Si(110) covered by Ni$_2$P; ML-r²SCAN; areal energy density of the interface 0.5 J m⁻²